Properties predicted by machine learning for possibly hypothetical materials (not calculations)

When amorphous SiO2/HfO2 with a mixed-oxide dipole layer (50% P, 50% W) is calculated with ML-r2SCAN (remark: a learned potential made the glass; this method failed a lab check; the HfO2 is largely crystalline), the ΔVt is -0.353 V. When tetragonal AgCu2TaSe4 (001) (P-42m, No. 111) (from the bulk band edges) is calculated with ML-r2SCAN, the VBM depth below vacuum is 4.30 eV. When tetragonal Mn5SbTe4 (P4/mmm, No. 123) is calculated with ML-r²SCAN+rVV10, the K0 is 39.0 GPa. When triclinic CuMg2SbO6 (P1, No. 1) is calculated with ML-r²SCAN+rVV10, the estimated band gap Eg is 0.81 eV. We ran ML-r2SCAN on cubic MgCo5 (Fm-3m, No. 225) and found that its heat of formation is 0.09 eV per atom. When orthorhombic KRb2Pb3Mg3Ga3Se12 (I222, No. 23) is calculated with ML-HSE06, the estimated band gap Eg is 2.64 eV. When rhombohedral Sc6WO12 (R-3, No. 148) is calculated with ML-HSE06, the total (electronic + ionic) dielectric constant is 28.6. When monoclinic Li3RaSb2 (C2/m, No. 12) is calculated with ML-HSE06, the estimated band gap Eg is 0.48 eV. When the junction between AgNbO3 and K0.5Na0.5Ta0.5Nb0.5O3, strained to Y0.5Bi0.5Al0.25Sc0.75O3 (001) is calculated with an ML model of a dielectric-dependent hybrid + SOC (remark: this method failed a lab check), the electron barrier from AgNbO3 into K0.5Na0.5Ta0.5Nb0.5O3 is 0.40 eV. We ran ML-r²SCAN+rVV10 with HSE06 band edges on Cmcm YGe(111) on Fm-3m PbSe(110) (remark: this method failed a lab check) and found that its n-type Schottky barrier height is -0.39 eV. We ran ML-r²SCAN+rVV10 on orthorhombic SrCa2CdO4 (110) (Cmmm, No. 65) and found that its E_surf is 1.21 J/m². We ran ML-r2SCAN on melt-quenched amorphous Ti–Zr (78 at.% Ti and 22 at.% Zr) (remark: a learned potential made the glass) and found that its volumetric mass density is 5.13 g cm⁻³. We ran ML-r2SCAN on hexagonal Fr2ThF6 (P-62m, No. 189) and found that its hole mass is 13.0 m₀. We ran ML-r2SCAN on Al6Zn2Fe3Tc3 (R-3) and found that its free-carrier plasma frequency is 2.11 eV. We ran ML-r²SCAN+rVV10 on HfF4·3H2O (P21/c) and found that its me* is 6.6 m₀. When tetragonal Sm8Si4O14Po5Se (I4_1/amd, No. 141) is calculated with ML-r²SCANh, the total (electronic + ionic) dielectric constant is 18.3. When monoclinic Rb3La2PuO6 (C2/m, No. 12) is calculated with ML-HSE06, the electronic dielectric constant is 3.51. We ran ML-r²SCAN+rVV10 on triclinic CuAl5Te4S4 (P1, No. 1) and found that its me* is 0.43 m₀. We ran an ML model of a dielectric-dependent hybrid + SOC on the junction between AgNbO3 and PbTiO3, strained to K0.5Na0.5Ta0.25Nb0.75O3 (001) (remark: this method failed a lab check) and found that its electron barrier from AgNbO3 into PbTiO3 is 0.48 eV. We ran ML-r2SCAN on tetragonal Y2AuGa8 (P4/mmm, No. 123) and found that its modulus of rigidity is 32.1 GPa. We ran ML-r²SCAN with HSE06 band edges on a Sb vacancy (VSb) in hexagonal Ra3Sr3Sb2N2 (P6_3/mmc, No. 194) (under the most favorable growth conditions for the defect) (remark: further charges may be stable) and found that its formation energy (EF = Eg/2) is 0.14 eV. We ran ML-r²SCAN+U on monoclinic SrFeGe2O6 (C2/c, No. 15) and found that its modulus of rigidity is 44.5 GPa. We ran ML-r²SCAN+rVV10 on amorphous La70W26Ta4 oxide (remark: a learned potential made the glass) and found that its elastic modulus is 68 GPa. We ran ML-r2SCAN on orthorhombic Mg6InGa6 (Immm, No. 71) and found that its modulus of rigidity is 19.8 GPa. When rhombohedral As(0001) grown on InSe(0001) (P6_3/mmc) is calculated with ML-r²SCAN+rVV10 (remark: this method failed a lab check), the interfacial work of separation is 0.26 J/m². We ran ML-r²SCAN+rVV10 on a Pt(100) contact to 1L-BiOI and found that its unrelaxed work of adhesion is 0.97 J/m². We ran ML-r²SCAN+rVV10 with HSE06 band edges on R-3m Sr3P2O8(0001) on Fm-3m SrF2(111) and found that its hole barrier from Sr3P2O8 into SrF2 is 3.32 eV. We ran ML-RPBE on monoclinic BaPt2Al3 (20-1) (C2/m, No. 12) and found that its RPBE Ead(CO) is -0.90 eV. We ran ML-r2SCAN on LaMnAl9Mo (I4/mcm) and found that its modulus of rigidity is 62 GPa. We ran ML-r²SCAN+rVV10 on Na(110) on CaMoO4(001) (scheelite structure) (remark: this method failed a lab check) and found that its interfacial work of separation is 0.64 J/m². When ZnSe0.5Te0.5/In0.75Al0.25P on InAs(001) is calculated with ML-HSE06 + SOC (remark: this method failed a lab check), the hole barrier from ZnSe0.5Te0.5 into In0.75Al0.25P is 0.06 eV. When a Sn dopant on a Bi site (SnBi) in rhombohedral Bi2Se3 (bismuth selenide) (R-3m, No. 166) is calculated with ML-HSE06 (remark: further charges may be stable), the (0/-1) level relative to the valence band maximum is 0.41 eV.